Approximate values from a learned model for real and hypothetical materials:

[ML-r2SCAN] Cu3GaGeS5 (Cc, #9): magnetization M = 0.000 μB/atom
[ML-r2SCAN+D4] Sc5GeO5 (C2/m, #12): magnetization M = 0.000 μB/atom
[ML-r2SCAN] NbV10Si4As3S (Immm): magnetization M = 0.000 μB/atom
[ML-HSE06] RbNb(VO4)2 (C2/m, #12): magnetization M = 0.000 μB/atom